1. BTiO₄ on a Si substrate: ML-r2SCAN with hybrid band edges (remark: a learned potential made the glass; this method failed a lab check) conduction-edge offset (BTiO₄ minus Si) 0.7 eV
2. La₀.₆P₀.₄O₁.₉ on a 3C-SiC substrate: ML-r2SCAN with hybrid band edges (remark: a learned potential made the glass; this method failed a lab check) conduction-edge offset (La₀.₆P₀.₄O₁.₉ minus 3C-SiC) 3.6 eV
3. In₀.₁₂₅Ga₀.₈₇₅N/ZnO heterojunction grown on GaN(101̄0): ML-HSE06+SOC (remark: this method failed a lab check) CBO (ZnO − In₀.₁₂₅Ga₀.₈₇₅N) 0.0 eV
4. AgCoSBr in Pmma, No. 51: ML-DD-r2SCANH with spin-orbit coupling estimated electronic band gap 2.6 eV
5. InAs (001)/ZrZn interface: ML-r2SCAN with HSE06 band edges (remark: this method failed a lab check) n-SBH -0.4 eV
6. TlCuTc2O8 in C2/m: ML-r2SCAN high-frequency relative permittivity 6.7
7. ordered CdS₀.₂₅Se₀.₇₅ in P4̄3m, No. 215, cadmium vacancy diffusion, ion charge: 2, path: the easiest: ML-r2SCAN+rVV10 on a learned potential's paths migration energy 0.8 eV
8. amorphous Si-La-O (cation ratio Si:La = 68:32): ML-r2SCAN+rVV10 (remark: a learned potential made the glass) material density 3.8 g/cm^3
9. monolayer InSe on AuIn2(111): ML-r2SCAN+rVV10 with HSE06 band edges (remark: this method failed a lab check) n-SBH 0.2 eV
10. BaCr₂Te₄ in Pmmn, No. 59: ML-r2SCAN (remark: without LO-TO splitting) highest-frequency Γ mode without LO–TO splitting 235 cm^-1
11. AgInSeS in Cc, No. 9, silver-site vacancy, at the defect's most favorable μ limit: ML-r2SCAN+rVV10 with HSE06 band edges (remark: further charges may be stable) defect formation energy with EF halfway between the VBM and CBM 0.5 eV
12. Ca₇Pd₃ in P6₃mc, No. 186: ML-r2SCAN bulk modulus B 32 GPa